Surrogate-model predictions

Within surrogate r²SCAN+rVV10, Bi(0001) on InTaO4(010) (wolframite structure) (remark: this method failed a lab check: a work of adhesion's change between two substrates) is found to have a reversible work per unit area to separate the interface into two free surfaces of 0.49 J m⁻². Nb₅Ge₃(110) on OsAl₂(101) was studied in surrogate r²SCAN+rVV10 (remark: this method failed a lab check: work of separation), where its work per unit area to separate the interface into two free surfaces equals 3.79 J m⁻². Pm-3m ScRh3(110) on R-3m Th3N4(01-15) was studied in surrogate r²SCAN+rVV10 (remark: this method failed a lab check: work of separation), where its work per unit area to separate the interface into two free surfaces equals 2.38 J m⁻². W₅Si₃(100) on BAs(110) was studied in surrogate r²SCAN+rVV10 (remark: this method failed a lab check: work of separation), where its work per unit area to separate the interface into two free surfaces equals 1.86 J m⁻². cubic TaN(100) on MoGe₂(100) was studied in surrogate r²SCAN+rVV10, where its work per unit area to separate the interface into two free surfaces equals 2.16 J m⁻². P21/m ZrTe3(001) on F-43m NiMnSb(100) was studied in surrogate r²SCAN+rVV10, where its work per unit area to separate the interface into two free surfaces equals 1.55 J m⁻². ZrTe(10-10) on HfS₂(0001) was studied in surrogate r²SCAN+rVV10 (remark: this method failed a lab check: work of separation), where its work per unit area to separate the interface into two free surfaces equals 0.29 J m⁻². ZrB₂(10-11) on AlP(110) was studied in surrogate r²SCAN+rVV10 (remark: this method failed a lab check: work of separation), where its work per unit area to separate the interface into two free surfaces equals 1.89 J m⁻². Fm-3m Rh(110) on R-3m CdCl2(0001) was studied in surrogate r²SCAN+rVV10 (remark: this method failed a lab check: work of separation), where its work per unit area to separate the interface into two free surfaces equals 0.54 J m⁻². MnSb(10-11) on Sr₂PdO₃(001) was studied in surrogate r²SCAN+rVV10 (remark: this method failed a lab check: work of separation), where its work per unit area to separate the interface into two free surfaces equals 1.04 J m⁻². Within surrogate r²SCAN+rVV10, AlGaAs₂(112) [zincblende (110)] on SnO₂(100) is found to have a work per unit area to separate the interface into two free surfaces of 1.01 J m⁻². Within surrogate r²SCAN+rVV10, CuAl(10-1) on YCu₅(10-10) is found to have a work per unit area to separate the interface into two free surfaces of 3.22 J m⁻².